Estimates, from a fitted model

Table. ML-estimated Debye θ [K].
Sc<sub>0.83</sub>Ta<sub>0.17</sub> | 302
InPd<sub>3</sub> | 270
Pd<sub>5</sub>AuGe | 256
ScVSi | 457
Ca<sub>5</sub>Sn<sub>2</sub>As<sub>6</sub> | 283
Sr<sub>21</sub>Al<sub>40</sub> | 353
Sb<sub>3</sub>S | 203
KFe<sub>1.96</sub>Co<sub>0.04</sub>As<sub>2</sub> | 230